{"compound": "RaMg2Sb3Te6As3", "space_group": "Cm, No. 8", "method": "ML-r2SCAN with spin–orbit coupling", "conduction spin splitting [meV]": 14.2}
{"compound": "TaMnIr2", "space_group": "I4/mmm", "method": "ML-r2SCAN", "mean interband ε2 from 800 to 2500 nm": 31.5}